Estimates from a network trained on simulations for possibly hypothetical materials.

At the ML-DFT (r2SCAN) level, WMg₃S₆ (R3) (temperature: 300 K) shows an isochoric heat capacity of 1.91 MJ/(m³ K).
According to ML-r2SCAN+rVV10, TaAg₃Se₃O (P4̄2m) (temperature: 300 K) has an isochoric heat capacity of 1.48 MJ/(m³ K).
At the ML-DFT (r2SCAN) level, SmZnBi2PS5 (R3m) (at 300 K) shows an isochoric heat capacity of 1.52 MJ/(m³ K).
At the ML-DFT (r2SCAN) level, TlTiF6 (P-1) (at 300 K) shows an isochoric heat capacity of 2.33 MJ/(m³ K).